Estimated by a model fitted to DFT

With surrogate r2SCAN, we obtain for the +1 state of Sn on C moving with a neighbouring V_C in 4H-SiC a migration barrier of 6.52 eV.

Calculations on Zr on interstitial sites in charge state 0 in zinc-blende BAs with ML-predicted HSE06 yield an energy barrier for diffusion (excluding formation) of 2.62 eV.

Calculations on Cd_Si with a neighbouring V_Si with charge -1 in Si (diamond-cubic) with estimated HSE06 yield a migration enthalpy of 1.9 eV.

Calculations on the interstitial Ru atom carrying total charge +1 in zinc-blende AlAs with surrogate r2SCAN yield a long-range migration barrier of 0.82 eV.

With ML-estimated r2SCAN, we obtain for Mg in interstitial configuration in the 0 charge state in ZrO2 (space group P21/c) (monoclinic) a kinetic barrier to long-range diffusion of 2.05 eV.

With ML-predicted r2SCAN, we obtain for vacancy-assisted Re on Sc sites (with V_Sc) in the -2 charge state in Sc2O3 (bixbyite) a migration barrier of 3.3 eV.

With estimated HSE06, we obtain for iron migration by the vacancy mechanism in Al2O3 (space group R-3c) (corundum, on Al's site, paired with a vacancy of Al, charge -1) a kinetic barrier to long-range diffusion of 2.71 eV.

With estimated r2SCAN, we obtain for interstitially diffusing Ni carrying total charge +2 in zinc-blende ZnS a long-range migration barrier of 0.72 eV.

Calculations on Ag migration by the interstitial mechanism in In2O3 (space group Ia-3) (bixbyite, charge +2) with ML-predicted r2SCAN yield a migration barrier of 0.77 eV.

With ML-r2SCAN, we obtain for Br_O bound to a nearest-neighbour O vacancy [+1] in ZrSiO4 (zircon-type) a hopping barrier for long-range diffusion of 3.96 eV.

With surrogate r2SCAN, we obtain for the interstitial Ca atom carrying total charge +2 in rhombohedral LaAlO3 a migration energy of 1.64 eV.

With ML-r2SCAN, we obtain for interstitial Se atoms, q = -2 in polar orthorhombic HfO2 a migration barrier of 1.18 eV.

With surrogate HSE06, we obtain for N-site Se with an adjacent N vacancy carrying total charge +2 in orthorhombic Si2N2O an activation energy for migration of 4.77 eV.

With ML-predicted r2SCAN, we obtain for the -1 state of Sb(i) in CaF2 (fluorite-type) a long-range migration barrier of 0.71 eV.

Calculations on interstitially diffusing Pd in charge state +2 in bulk hexagonal BN with estimated HSE06 yield a long-range migration barrier of 0.43 eV.

Calculations on As on interstitial sites with charge +3 in SrTiO3 (tetragonal) with ML-predicted HSE06 yield a migration barrier of 1.11 eV.

Calculations on Al(C) diffusing via V(C) in TaC (rock-salt) with estimated r2SCAN yield a rate-limiting migration barrier of 4.28 eV.

Calculations on tin migration by the vacancy mechanism in ZrN (space group Fm-3m) (rock-salt, on Zr's site, paired with a vacancy of Zr) with ML-predicted r2SCAN yield a diffusion barrier of 3.53 eV.

Calculations on W on Ga moving with a neighbouring V_Ga in the 0 charge state in zinc-blende GaSb with surrogate r2SCAN yield a diffusion barrier of 1.85 eV.

With ML-r2SCAN, we obtain for vacancy-mediated Mg diffusion in Ag (space group Fm-3m) (fcc, on Ag's site, paired with a vacancy of Ag) a migration barrier of 0.56 eV.

Calculations on Ge(i) in charge state -2 in SnO (space group P4/nmm) (tetragonal) with ML-r2SCAN yield a long-range migration barrier of 0.95 eV.

Calculations on Ta on interstitial sites carrying total charge +5 in rhombohedral YOF with surrogate HSE06 yield an energy barrier for diffusion (excluding formation) of 2.73 eV.

Calculations on vacancy-mediated O_C (V_C partner) in TiC (rock-salt) with estimated r2SCAN yield a hopping barrier for long-range diffusion of 3.61 eV.

Calculations on interstitial Ru diffusion in Cu2O (space group Pn-3m) (cuprite, charge +2) with ML-predicted r2SCAN yield a long-range migration barrier of 1.07 eV.